P3Ru (Im-3) by ML-r²SCAN → E_form -0.45 eV/atom
Mo3O20WZr4 (C2/c) by ML-r2SCANh → E_form -2.81 eV/atom